Estimates for ideal, clean interfaces

Cmce Ga(100) on P63/mmc Ti(10-10) | ML-estimated r²SCAN+rVV10 | work of separation: 3.2 J/m²
I4/mcm Hf2Si(101)/Pnma NiGe(011) | ML-estimated r²SCAN+rVV10 | work of separation: 3.1 J/m²
I4/mmm HfH2(101) on P-421c Pd4S(100) | ML-estimated r²SCAN+rVV10 | work of separation: 3.4 J/m²
Cmcm YGe3(010)/I41md NbAs(001) | ML-estimated r²SCAN+rVV10 | work of separation: 4.2 J/m²
P42/ncm AuBr(001)/I-43m Ca4Al6O13(100) | ML-estimated r²SCAN+rVV10 | work of separation: 0.3 J/m²
Fm-3m La(111)/Cmcm Zr3AlN(001) | ML-estimated r²SCAN+rVV10 | work of separation: 2.4 J/m²
I4/mmm Pt2Si(100)/P4/mmm Ba2Nb5O9(001) | ML-estimated r²SCAN+rVV10 | work of separation: 1.7 J/m²
Cmcm NbB(001)/P-6m2 NbN(10-11) | ML-estimated r²SCAN+rVV10 | work of separation: 3.8 J/m²
I4/mcm CuAl2(211)/R-3m YOF(01-12) | ML-estimated r²SCAN+rVV10 (remark: this method failed a lab check: work of separation) | work of separation: 1.1 J/m²
R-3m NaN3(01-12)/P4/nmm LiOH(001) | ML-estimated r²SCAN+rVV10 | work of separation: 0.2 J/m²
P63/mmc Co(10-10)/Pnma NiSi(001) | ML-estimated r²SCAN+rVV10 | work of separation: 3.5 J/m²
Pm-3m ScAl3(100) on P-4m2 Si3Ge(210) [diamond structure (310)] | ML-estimated r²SCAN+rVV10 (remark: this method failed a lab check: work of separation) | work of separation: 2 J/m²
Pm-3m TmIn3(100)/Pm-3m SrZrO3(100) | ML-estimated r²SCAN+rVV10 (remark: this method failed a lab check: work of separation) | work of separation: 1.3 J/m²
Pm-3m HfRu(110)/P63/mmc Nb2AlC(0001) | ML-estimated r²SCAN+rVV10 | work of separation: 4.7 J/m²
Bi(0001) bonded to fluorite-type CdF2(111) | ML-estimated r²SCAN+rVV10 (remark: this method failed a lab check: a work of adhesion's change between two substrates) | work of separation: 0.4 J/m²
Fm-3m PtIn2(111)/P-3m1 PdTe2(0001) | ML-estimated r²SCAN+rVV10 | work of separation: 1.1 J/m²
I4/mmm La2BiO2(101)/Pm-3m TiIr3(100) | ML-estimated r²SCAN+rVV10 | work of separation: 2.5 J/m²
F-43m InP(110)/Ama2 Sr2SnS4(010) | ML-estimated r²SCAN+rVV10 | work of separation: 0.8 J/m²
Pnma YScO3(100)/P-4m2 InGaSb2(100) [zincblende (110)] | ML-estimated r²SCAN+rVV10 | work of separation: 0.6 J/m²
Fm-3m ScSe(100)/Im-3m W(100) | ML-estimated r²SCAN+rVV10 | work of separation: 2.6 J/m²
Pnma LaLuO3(001)/I4/mmm SnF4(001) | ML-estimated r²SCAN+rVV10 | work of separation: 0.9 J/m²
Pnma ZrPtGe(100)/I4/mmm Y2BiO2(001) | ML-estimated r²SCAN+rVV10 | work of separation: 3.2 J/m²
F-43m BeSe(111)A/P-3m1 Er2O2Se(0001) | ML-estimated r²SCAN+rVV10 | work of separation: 1.6 J/m²
P-31m SrSb2O6(10-12)/Fm-3m SrO(100) | ML-estimated r²SCAN+rVV10 | work of separation: 1 J/m²